Predictions of a model fitted to DFT for known or invented materials:

- Cd3MgO4 in Pmn21, (010) surface, from the bulk band edges: ML-DFT-HSE06 ionization potential 6.66 eV
- In0.5Ga0.5P/In0.625Al0.3125Ga0.0625As0.1875P0.8125 heterojunction on GaAs(001): ML-HSE06 + spin-orbit coupling (remark: this method failed a lab check) conduction band offset ΔEc (positive if lower in the first layer) 0.05 eV
- As2K2MgO8Ra (0001) in P-3, from the bulk band edges: ML-DFT-r2SCAN ionization potential 5.67 eV
- stack of two TaNiTe3 monolayers: ML-r²SCAN+rVV10 (remark: this method failed a lab check) work of separation W_sep 0.351 J/m^2
- HfMoNa2O6 in P2_1/c, V_O[0], O-rich limit: ML-DFT-r2SCAN formation energy E_f 4.09 eV
- melt-quenched amorphous hafnium silicon magnesium oxide (Hf0.74Si0.19Mg0.07O1.93): ML-r²SCAN+rVV10 (remark: a learned potential made the glass) ρ 7.80 g/cm³
- NOPa in P4/nmm: ML-DFT-r2SCAN predicted energy band gap 1.68 eV
- In(001) contact to monolayer α-In2Se3 (tetrahedral In down): ML-r²SCAN+rVV10 with HSE06 band edges (remark: this method failed a lab check) electron barrier height 0.15 eV
- In0.4375Al0.5625As/In0.0625Al0.6875Ga0.25P on InP(001): ML-HSE06 + spin-orbit coupling (remark: this method failed a lab check) valence band offset ΔEv (positive if lower in the second layer) 0.14 eV
- InP/In0.6875Ga0.3125As0.5625P0.4375 heterojunction on GaSb(001): ML-HSE06 + spin-orbit coupling (remark: this method failed a lab check) conduction band offset ΔEc (positive if lower in the first layer) -0.24 eV
- AlC2FeO8Tl2 in P2_12_12: ML-DFT-r2SCAN effective hole mass 4.2 m_e
- AgO3RbZn2 in P4_2/mnm: ML-DFT-HSE06 ε∞ 3.77
- CdCN2(01-12) (R-3m)/RuGe(100) (P2_13): ML-r²SCAN+rVV10 with HSE06 band edges valence band offset ΔEv (positive if lower in the substrate) -1.19 eV
- As4Pt5Ru3 (112) in P4/nmm: ML-RPBE ΔE_ads(OOH) at the RPBE level 3.54 eV
- Ba4OSb2 in I4/mmm, V_Ba: ML-DFT-HSE06 (remark: further charges may be stable) (0/-) acceptor level above the valence band 0.00 eV
- Gd2NiO6V in I4_1/a: ML-PBEsol+U low-frequency dielectric constant 26.7
- Ba3GeO in C2/m: ML-r²SCAN+rVV10 electron effective mass 0.56 m_e
- melt-quenched amorphous tin aluminum zinc oxide (Sn0.68Al0.18Zn0.14O1.77): ML-DFT-r2SCAN (remark: a learned potential made the glass) ε(0) 13.7
- AuBaSr (010) in C2/m: ML-r²SCAN+rVV10 work function Φ 2.51 eV
- V2NiIr9 in P4/mmm, (101) surface: ML-r²SCAN+rVV10 γ_surf 3.33 J/m^2
- Ba2SnS3 in C2/c, (20-1) surface: ML-r²SCAN+rVV10 ionization potential 4.20 eV
- BaTi0.5Ge0.5O3/SrHfO3 on PrScO3(001): an ML model of a dielectric-dependent hybrid + spin-orbit coupling (remark: this method failed a lab check) conduction band offset ΔEc (positive if lower in the first layer) 1.71 eV
- Bi2OSnTi4 in P-6m2: ML-DFT-r2SCAN predicted energy band gap 0.00 eV
- BaBeSe2 in I-42d, Se_i: ML-DFT-HSE06 (remark: further charges may be stable) (+/0) donor level above the valence band 0.34 eV